Surrogate-model predictions:

According to ML-r²SCAN, crystalline cobalt/a-HfO2 (remark: a learned potential made the glass; this method failed a lab check) has an EWF of 4.46 eV.
According to ML-r²SCAN, crystalline NbTiN2/a-Al2O3, with 4.5 O/nm² at the interface (remark: a learned potential made the glass; this method failed a lab check) has an EWF of 5.30 eV.
According to ML-r²SCAN, crystalline CuTa/a-Al2O3, with 7 O/nm² at the interface (remark: a learned potential made the glass; this method failed a lab check) has an EWF of 4.51 eV.
At the ML-r²SCAN level, largely disordered Re3Ca on amorphous Al2O3 with 2 O/nm² between them (remark: a learned potential made the glass; this method failed a lab check) shows an EWF of 3.46 eV.
According to ML-r²SCAN, crystalline Zr3Mo/a-Al2O3 (remark: a learned potential made the glass; this method failed a lab check) has an EWF of 3.63 eV.
At the ML-r²SCAN level, NiW on amorphous ZrO2 (remark: a learned potential made the glass; this method failed a lab check) shows an EWF of 4.20 eV.
At the ML-r²SCAN level, crystalline hafnium nitride/a-SiO2 (remark: a learned potential made the glass; this method failed a lab check) shows an EWF of 4.72 eV.
At the ML-r²SCAN level, Zr3Bi/a-Al2O3 (remark: a learned potential made the glass; this method failed a lab check) shows an EWF of 3.72 eV.
At the ML-r²SCAN level, largely disordered CdSc/a-HfO2, with 7 O/nm² at the interface (remark: a learned potential made the glass; this method failed a lab check) shows an EWF of 3.55 eV.
According to ML-r²SCAN, crystalline Sc3Hf on amorphous ZrO2 with 2 O/nm² between them (remark: a learned potential made the glass; this method failed a lab check) has an EWF of 3.43 eV.
At the ML-r²SCAN level, Al3Mg/a-Al2O3, with 4.5 O/nm² at the interface (remark: a learned potential made the glass; this method failed a lab check) shows an EWF of 3.32 eV.
At the ML-r²SCAN level, LaPd on amorphous Al2O3 with 7 O/nm² between them (remark: a learned potential made the glass; this method failed a lab check) shows an EWF of 3.63 eV.
At the ML-r²SCAN level, Rh3Pt/a-HfSiO4 (remark: a learned potential made the glass; this method failed a lab check) shows an EWF of 5.11 eV.
At the ML-r²SCAN level, crystalline Cr3Al/a-ZrO2, with 4.5 O/nm² at the interface (remark: a learned potential made the glass; this method failed a lab check) shows an EWF of 4.13 eV.
At the ML-r²SCAN level, Sc3La/a-Al2O3 (remark: a learned potential made the glass; this method failed a lab check) shows an EWF of 3.40 eV.
At the ML-r²SCAN level, Pd3Pt on amorphous HfSiO4 (remark: a learned potential made the glass; this method failed a lab check) shows an EWF of 5.17 eV.